- CuAlSi2Ge4 in I-42m, #121: ML-HSE06+D3, of the electrons alone, at long wavelengths refractive index 3.9
- Sr3CoNb2O9 in P42: ML-HSE06 refractive index 2.1
- CaAlBiPClO6 in C2/c: ML-HSE06 refractive index 1.8
- Sr3ZnWS6 in C2/c, #15: ML-HSE06 refractive index 2.5
- PoSe2O6 in P21/c, #14: ML-HSE06 refractive index 2.0
- K2TlFeF6 in Fm-3m, #225: ML-r²SCAN+U and HSE06 refractive index 1.56
- BaAlH5 in Pna21: ML-r²SCAN refractive index 2.1
- Na2Sr12LiB9O27 in Pnma, #62: ML-HSE06 refractive index 1.7
- AgAlGeSe4 in I-4, #82: ML-HSE06 refractive index 2.5
- KZnNiAg2P9 in C2/c, #15: ML-r²SCAN refractive index 3.5
- Zn4Sn5Sb6Te in Pca21: ML-r²SCAN and r²SCAN+rVV10 refractive index 4.1
- NaZnSb in Pbca: ML-r²SCAN, of the electrons alone, at long wavelengths refractive index 3.5